These calculated values have been blurred a little, so none is exact.

System: monolayer MgAl2Se4 stacked on monolayer HgI2 (remark: this method failed a lab check: barrier for holes); functional: approximate r2SCAN+rVV10 with HSE06 band edges; valence band offset E_v(bottom layer) − E_v(top layer): about -1.21 eV.
Within the approximate HSE approximation, the transition level ε(−2/−1) measured from the VBM for the magnesium-tantalum pair (Mg(Hf)–Ta(Hf)) in monoclinic hafnium oxide (No. 14) takes the value 4.47 eV.
We report the approximate r2SCAN+rVV10 work of adhesion W_adh for rigid separation for monolayer PtSe2 on Pb(111) as 0.32 J m-2.
Density functional theory with approximate r²SCAN puts the 3D migration energy barrier E_m for B migration by the interstitial mechanism in Ge (Fd-3m, diamond-cubic, charge +1) at about 0.8 eV.
The value we adopt for the approximate r2SCAN with HSE06 band edges p-type SBH of the crystalline Al3W–amorphous HfO2 interface (remark: a learned potential made the glass; doubtful) is 4.36 eV.
Evaluating the Gibbs free energy of grain boundary segregation for the Ru host with P solute at T = 600 K with approximate r²SCAN gives -1.5 eV.
The approximate HSE number for the pair binding energy (positive if bound) for neutral defects of the germanium-oxygen pair (Ge(Si)–O(i)) in β-silicon nitride (No. 176) is 0.17 eV.
